KO6OsPr2 (No. 7) was studied in ML-r2SCAN (remark: without LO-TO splitting), where its highest optical phonon frequency at Γ equals 733 cm⁻¹. Bi2OS2 (R3m) was studied in ML-r2SCAN+rVV10 (remark: without LO-TO splitting), where its highest optical phonon frequency at Γ equals 419 cm⁻¹. Sr2TmSbO6 (P2) was studied in ML-r2SCAN (remark: without LO-TO splitting), where its highest optical phonon frequency at Γ equals 751 cm⁻¹. Mn2CrGeS6 (R3) was studied in ML-r2SCAN (remark: without LO-TO splitting), where its highest optical phonon frequency at Γ equals 327 cm⁻¹. BGa3In (No. 221) was studied in ML-r2SCAN (remark: without LO-TO splitting), where its highest optical phonon frequency at Γ equals 551 cm⁻¹. Within ML-HSE06+D3, Ga4PdPtSe8 (No. 55) (remark: without LO-TO splitting) is found to have a highest optical phonon frequency at Γ of 304 cm⁻¹. Within ML-r2SCAN+rVV10, CdMg4S5 (No. 36) (remark: without LO-TO splitting) is found to have a highest optical phonon frequency at Γ of 375 cm⁻¹. Within ML-r2SCAN, FO3STb (No. 11) (remark: without LO-TO splitting) is found to have a highest optical phonon frequency at Γ of 1085 cm⁻¹. Sn3Te6Y2 (No. 12) was studied in ML-r2SCAN+rVV10 (remark: without LO-TO splitting), where its highest optical phonon frequency at Γ equals 160 cm⁻¹. Sc4MnVCo2N8 (Pmn21) was studied in ML-r2SCAN (remark: without LO-TO splitting), where its highest optical phonon frequency at Γ equals 741 cm⁻¹. GdLiO8W2 (No. 19) was studied in ML-r2SCAN (remark: without LO-TO splitting), where its highest optical phonon frequency at Γ equals 947 cm⁻¹. Within ML-r2SCAN+U, CoLuO3Rb (No. 63) (remark: without LO-TO splitting) is found to have a highest optical phonon frequency at Γ of 655 cm⁻¹. Within ML-HSEsol, AgAuCl2 (No. 72) (remark: without LO-TO splitting) is found to have a highest optical phonon frequency at Γ of 325 cm⁻¹. Cl6INb3Se (No. 156) was studied in ML-r2SCAN+rVV10 (remark: without LO-TO splitting), where its highest optical phonon frequency at Γ equals 393 cm⁻¹. Within ML-r2SCAN+U, Hg2O6Zr (No. 15) (remark: without LO-TO splitting) is found to have a highest optical phonon frequency at Γ of 903 cm⁻¹. Within ML-r2SCAN+rVV10, Cs3F16Lu3PrRb (No. 1) (remark: without LO-TO splitting) is found to have a highest optical phonon frequency at Γ of 503 cm⁻¹.